# Predictions of a model fitted to DFT for materials that may not exist (not calculations)

compound; symmetry; method; predicted electronic band gap [eV]
Ga3In2O6N; R3m; ML-HSE06; 2.51
ZnMg3O4; Pmma; ML-HSE06; 4.74
TaTiNi2Te5; P3; ML-HSE06; 0.00
CsHgCO3Br2; P63/mmc; ML-HSE06; 2.54
Cu2CdTiS4; I-4; ML-evGW0; 1.47
BaSr2Sb2; P-3m1; an ML model of an optimally tuned hybrid with spin-orbit coupling; 1.93
sinhalite (MgAlO4B); -; ML-HSE06; 7.05
ZnNa2O2; P21/c; ML-DD-RSH-CAM with spin-orbit coupling; 5.08
Pt2Ni4SrBa3O12; R-3m; ML-HSE06; 3.52
In2CuSi2N5; Pnma; ML-HSE06; 1.82
USn2I2Br4; I4/mmm; ML-HSE06; 2.24
Fr2CsSi2O6; C2/m; ML-HSE06; 0.55
HfCu4O4; P2/c; ML-evGW0; 1.89
PaRb3S4; Cmmm; ML-HSE06; 2.58
SnGaHfSr2; I4mm; ML-HSE06; 0.00
LaBaSi4N7; P63mc; ML-HSE06; 3.83
GdBr2I; P21/m; ML-HSE06; 3.86
LiZn3InTe5; P213; ML-HSE06; 2.13
BeK2Se2; P-1; ML-HSE06; 3.55
MgCaLi2P2; P3m1; ML-HSE06; 1.84
Ni2MnThRb2Br12; P-1; ML-HSE06; 2.88
Cu2Li3RbSi4O13; P21/m; ML-HSE06; 2.69
Ti3Y6N10; R-3c; ML-HSE06; 1.37
Mg7P2O16H8; C2/c; ML-HSE06; 6.82